A fitted model's guesses for real and hypothetical materials (not calculations)

Calculations on MgLa10Zn4Si5 (P4/mmm) with ML-r2SCAN meta-GGA yield a net magnetization of 0.004 μ_B/atom.